Surrogate-model predictions

{"compound": "cubic SiC", "space_group": "F-43m", "system": "diffusion of Si-site O via Si vacancies, 3C, q = 0", "method": "estimated DFT-r2SCAN", "migration barrier [eV]": 7.19}